Machine-learning estimates, not calculations

Pbcn W2C(111) on P21/m MoTe2(001) was studied in ML-r²SCAN+rVV10, where its work of separation equals 1.72 J/m².

Within ML-r²SCAN+rVV10, Bi2Ru2O7(111) deposited on CaZn2As2(0001) (remark: this method failed a lab check: work of separation) is found to have a work of separation of 0.92 J/m².

TiTe2(0001) deposited on SnO(001) was studied in ML-r²SCAN+rVV10 (remark: this method failed a lab check: work of separation), where its work of separation equals 0.26 J/m².

P4/mmm CuAu(001) on Cmcm TiSi2(010) was studied in ML-r²SCAN+rVV10, where its work of separation equals 3.6 J/m².